A fitted model's guesses for known or invented materials (not simulated directly)

We ran ML-r2SCAN+U+rVV10 on FeH₄ [P2₁/c] and found that its estimated slope of the minimum direct gap vs. ln(V/V0) is 0.54 eV.
When Sr₂CoF₆ [P1̄] is calculated with ML-r2SCAN+U, the estimated slope of the minimum direct gap vs. ln(V/V0) is 0.69 eV.
When CsLi₂TlSiO₄ [Ima2] is calculated with ML-r2SCAN+rVV10, the estimated slope of the minimum direct gap vs. ln(V/V0) is -1.03 eV.
When CaInAsO [P6₃mc] is calculated with ML-DFT (r2SCAN), the estimated slope of the minimum direct gap vs. ln(V/V0) is -4.17 eV.
We ran ML-r2SCAN+rVV10 on CuSc2InS4 [R3m] and found that its estimated slope of the minimum direct gap vs. ln(V/V0) is 2.27 eV.
When Si₆H₁₁Cd₂Cl₅N₂O₃ [P1̄] is calculated with ML-r2SCAN+rVV10, the estimated slope of the minimum direct gap vs. ln(V/V0) is -0.34 eV.
We ran ML-DFT (r2SCAN) on ordered K₀.₅Li₀.₅NO₃ [P2₁/c] and found that its estimated slope of the minimum direct gap vs. ln(V/V0) is 0.02 eV.
We ran ML-r2SCAN+rVV10 on AgBe₂GaSe₄ [I4̄2m] and found that its estimated slope of the minimum direct gap vs. ln(V/V0) is -3.88 eV.
We ran ML-r2SCAN+rVV10 on ScZn4InTe6O [P21] and found that its estimated slope of the minimum direct gap vs. ln(V/V0) is -0.36 eV.
We ran ML-r2SCAN+U on trirutile cobalt(II) tantalate and found that its estimated slope of the minimum direct gap vs. ln(V/V0) is 0.94 eV.
When C₄H₃Br₃N₂ [P1̄] is calculated with ML-r2SCAN+rVV10, the estimated slope of the minimum direct gap vs. ln(V/V0) is 0.83 eV.
We ran ML-r2SCAN+U on CoYO₃ [R3c] and found that its estimated slope of the minimum direct gap vs. ln(V/V0) is -0.45 eV.
We ran ML-DFT (r2SCAN) on Na2LiAlIn2Te6 [P1] and found that its estimated slope of the minimum direct gap vs. ln(V/V0) is -0.83 eV.
We ran ML-DFT (r2SCAN) on MoPb₃W₂O₁₂ [P2₁/c] and found that its estimated slope of the minimum direct gap vs. ln(V/V0) is 3.45 eV.
We ran ML-r2SCAN+rVV10 on Hg₂ZnO₃ [P2₁/c] and found that its estimated slope of the minimum direct gap vs. ln(V/V0) is 0.77 eV.
We ran ML-r2SCAN+U on CoGaO₃ [R3̄] and found that its estimated slope of the minimum direct gap vs. ln(V/V0) is -2.72 eV.
We ran ML-DFT (r2SCAN) on Ag₅CaSbO₆ [P3̄1c] and found that its estimated slope of the minimum direct gap vs. ln(V/V0) is -1.20 eV.
We ran ML-DFT (r2SCAN) on La₃AlB₂Rh₃O₁₈ [Fdd2] and found that its estimated slope of the minimum direct gap vs. ln(V/V0) is 0.73 eV.
When KNiAsS₄ [P4₂/mnm] is calculated with ML-r2SCAN+rVV10, the estimated slope of the minimum direct gap vs. ln(V/V0) is 0.66 eV.
We ran ML-DFT (r2SCAN) on CaCuGe₂O₈ [P1̄] and found that its estimated slope of the minimum direct gap vs. ln(V/V0) is 0.62 eV.
When Cs₃Ga₂Cl₉ [R3̄c] is calculated with ML-r2SCAN+rVV10, the estimated slope of the minimum direct gap vs. ln(V/V0) is -0.16 eV.
We ran ML-DFT (r2SCAN) on Sm₄O₄Te₃ [Amm2] (remark: 4f levels left out) and found that its estimated slope of the minimum direct gap vs. ln(V/V0) is -0.90 eV.
We ran ML-r2SCAN+rVV10 on ordered MgTe₀.₈Se₀.₂ [I4̄m2] and found that its estimated slope of the minimum direct gap vs. ln(V/V0) is -3.49 eV.
We ran ML-r2SCAN+U on TlMnMoF₆ [P3̄1c] and found that its estimated slope of the minimum direct gap vs. ln(V/V0) is 1.13 eV.
We ran ML-DFT (r2SCAN) on CuZrNS [R-3m] and found that its estimated slope of the minimum direct gap vs. ln(V/V0) is -3.57 eV.
We ran ML-DFT (r2SCAN) on CaAl₂O(BO₃)₂ [R32] and found that its estimated slope of the minimum direct gap vs. ln(V/V0) is -3.37 eV.
We ran ML-r2SCAN+U on NiAlO(AsO4) [P-1] and found that its estimated slope of the minimum direct gap vs. ln(V/V0) is -1.78 eV.
When Ca2Sn3O8 [C2/m] is calculated with ML-DFT (r2SCAN), the estimated slope of the minimum direct gap vs. ln(V/V0) is -5.53 eV.
We ran ML-r2SCAN+U on CrBi₂O₆ [C2/c] and found that its estimated slope of the minimum direct gap vs. ln(V/V0) is 4.05 eV.
When KRbWS₄ [P1̄] is calculated with ML-r2SCAN+rVV10, the estimated slope of the minimum direct gap vs. ln(V/V0) is 1.21 eV.
We ran ML-DFT (r2SCAN) on johachidolite CaAlB₃O₇ and found that its estimated slope of the minimum direct gap vs. ln(V/V0) is -2.75 eV.
When SnHf₂O₆ [C2/c] is calculated with ML-DFT (r2SCAN), the estimated slope of the minimum direct gap vs. ln(V/V0) is -6.73 eV.